Machine-learning estimates, not calculations

Compound & Space group & System & Method & Result \\
\hline
α-quartz SiO2 & - & As at an O site next to Te in place of one O atom & ML-estimated HSE06 & binding energy of the complex formed via As_O(0) + Te_O(0) → As_O–Te_O(0) 1.02 eV \\
rutile SnO2 & P42/mnm & Re at a site normally held by Sn next to the Sr_Sn substitutional defect & ML-estimated HSE06 & binding energy with the Fermi level at the conduction band's bottom 1.47 eV \\